Surrogate-model predictions

P42/nmc HfO2(001) on Fm-3m YN(100)
functional: ML-predicted r2SCAN+rVV10
work of separation: 1.52 J m⁻²

PbSe(100) (Fm$\bar{3}$m) covered by ThSiO$_{4}$(110) (I4$_{1}$/amd)
functional: ML-predicted r2SCAN+rVV10
work of separation: 0.59 J m⁻²